| Formula | Space group | Case | Theory | Remark | Result |
|---|---|---|---|---|---|
| orthorhombic CaSnBi₃ | Amm2 | - | ML-r2SCAN+rVV10 | - | plasma frequency 4.75 eV |
| tetragonal Sr₃Cr₂O₆ | I4̄ | - | ML-DFT-r2SCAN | - | bulk modulus 110 GPa |
| BaPbSnF6 | P4/nmm | - | ML-r2SCAN+U | without LO-TO splitting | highest zone-center phonon 415 cm⁻¹ |
| orthorhombic MgHf₄Mn₂ | Amm2 | - | ML-DFT-r2SCAN | - | formation energy 0.04 eV per atom |
| AlN(0001) with a MoIr₃ overlayer | - | - | ML-DFT-r2SCAN | - | interface energy 2.56 J/m² |
| monoclinic Zr₅V₂Ge | Pm | - | ML-DFT-r2SCAN | - | mean linear thermal expansion at 300 K 8.7 ppm/K |
| α-Al(111)/SnSe(010) (Cmcm) stack | - | - | ML-r2SCAN+rVV10 | this method failed a lab check | work of separation 0.59 J/m² |
| Ir(111) bonded to B-type pentoxide-type Ta₂O₅(100) | - | - | ML-r2SCAN+rVV10 | this method failed a lab check | work of separation 1.14 J/m² |
| monoclinic RbYSr₂F₈ | C2/m | - | ML-DFT-HSE06 | - | predicted band gap 8.61 eV |
| In(001)/WS₂ monolayer contact | - | - | ML-r2SCAN+rVV10 | - | unrelaxed work of separation 0.38 J/m² |
| I4/m Zr5Te4(110) on P-3m1 SrZn2P2(0001) | - | - | ML-r2SCAN+rVV10 | this method failed a lab check | work of separation 0.76 J/m² |
| hexagonal Sc₃Cu₃GeSi₂ | P6̄2m | - | ML-DFT-r2SCAN | - | bulk modulus 118 GPa |
| rhombohedral Sr₆Ru₃O₁₄ | R3 | neutral oxygen-site vacancy, O-rich | ML-DFT-r2SCAN | - | formation energy 1.89 eV |
| cubic Rh₃ZnB | Pm3̄m | - | ML-DFT-r2SCAN | - | plasma frequency 4.39 eV |
| orthorhombic ordered Rb₂AgSb₀.₅P₀.₅ | Amm2 | tellurium dopant on an antimony site, in the growth that favours it most | ML-r2SCAN with HSE06 band edges | further charges may be stable | formation energy with Fermi level in mid gap 0.80 eV |
| TiAl(101) on SnO2(110) (rutile structure) | - | - | ML-r2SCAN+rVV10 with HSE06 band edges | - | electron barrier -0.51 eV |